Properties predicted by machine learning for materials that may not exist (not first-principles results)

Crystal & Space group & Functional & Remark & Result \\
\hline
monoclinic Lu$_{2}$Si$_{2}$O$_{7}$ (110) on tetragonal MnF$_{2}$ (100) & - & ML-r2SCAN+rVV10 & this method failed a lab check & work of separation 1.09 J/m² \\
tetragonal DyMg$_{3}$Zn$_{4}$NiRh & I4mm & ML-r2SCAN, from the Fermi surface & - & average plasma frequency 4.63 eV \\
orthorhombic HfSiOTe$_{3}$(010) & Cmmm & ML-r2SCAN meta-GGA & - & IP 5.00 eV \\
tetragonal Fe$_{3}$ReMo$_{2}$Rh$_{6}$Au$_{12}$ & P4/mmm & ML-r2SCAN meta-GGA & - & incompressibility 191 GPa \\
cubic Fe (111) contact to rhombohedral Ba$_{3}$V$_{2}$O$_{8}$ (0001) & - & ML-r2SCAN+rVV10 with HSE06 band edges & this method failed a lab check & Schottky barrier to the conduction band 0.71 eV \\
trigonal ScNiZn & P3m1 & ML-DFT (PBEsol) & - & room-temperature resistivity 22.7 micro-ohm cm \\
amorphous Se$_{47}$Si$_{28}$Te$_{17}$Sn$_{8}$ & - & ML-r2SCAN+rVV10 & a learned potential made the glass & mass per unit volume 3.94 g/cm3 \\
KNbO$_{3}$/Ba$_{0.5}$Ca$_{0.5}$Sn$_{0.75}$Ti$_{0.25}$O$_{3}$ heterojunction (substrate: SrTiO$_{3}$(001)) & - & an ML model of a dielectric-dependent hybrid + spin-orbit coupling & this method failed a lab check & barrier height for holes going from KNbO$_{3}$ to Ba$_{0.5}$Ca$_{0.5}$Sn$_{0.75}$Ti$_{0.25}$O$_{3}$ 0.39 eV \\